In place of calculations or measurements, all entries below give a machine-learned model's estimate of what the named method would yield. Some random noise has been added.

Next is an extra Cr atom between lattice sites at an interface site in the CaBi2/Si(001) stack (remark: an idealized interface), where ML-predicted r2SCAN puts the segregation energy per atom (most stable interface position minus a position inside the semiconductor) at -0.6 eV.
For the Cr_i defect at the interface that Ge(001) forms with Sn (remark: an idealized interface), the ML-predicted r2SCAN segregation energy per atom (most stable interface position minus a position inside the semiconductor) is -2.0 eV.
Within ML-predicted r2SCAN, the segregation energy (best interface site versus semiconductor bulk, negative values favour pile-up) for one As atom in place of a host Si atom at an interface site in the Au/Si(110) stack (remark: an idealized interface) comes to -1.2 eV.
Within the ML-predicted r2SCAN approximation, the minimum segregation energy (interface minus semiconductor interior, at the most favourable site) for C substituting for Si at the interface between amorphous La0.6Sc0.4O1.5 and SiGe(001) (remark: an idealized interface; a learned potential made the glass) takes the value -0.94 eV.
Question: For an extra vanadium atom between lattice sites placed at the YZn (relaxed from COD 1541248)-on-SiGe(001) interface (remark: an idealized interface), what is the best-site segregation energy in ML-predicted r2SCAN? Answer: -2.0 eV.
Using ML-predicted r2SCAN, we find that the bulk-to-interface segregation energy for NiSb on SiGe(001) with the H_i defect at the interface (remark: an idealized interface) is -1.6 eV.
The ML-predicted r2SCAN functional places the bulk-to-interface transfer energy (dopant energy at the best interface site minus that in the semiconductor) for the ZrGe2/SiGe(001) heterointerface hosting In on the Si sublattice (remark: an idealized interface) at -1.6 eV.
In this work, the segregation energy (final minus initial energy as the dopant leaves the semiconductor interior for the best interface site) for the amorphous Al0.5Ca0.5O0.91N0.23/Si3Ge(001) interface with Li at an interstitial site (remark: an idealized interface; a learned potential made the glass) at the ML-predicted r2SCAN level is -1.2 eV.
With the ML-predicted r2SCAN functional, the segregation energy (best interface site versus semiconductor bulk, negative values favour pile-up) for Zr at an interstitial site at the interface that Si(110) forms with Zr5Ge3 (remark: an idealized interface) works out to about -3.3 eV.
We report the ML-predicted r2SCAN dopant segregation energy (positive if the dopant prefers the semiconductor interior to every interface site) for the Te-on-Si substitution at the NiSi (MnP type)/SiGe(001) interface (remark: an idealized interface) as about -2.31 eV.
In the case of an interstitial H atom at the plane of contact between Sb (arsenic type) and Si(111) (remark: an idealized interface), the segregation energy per dopant atom from ML-predicted r2SCAN is -0.6 eV.
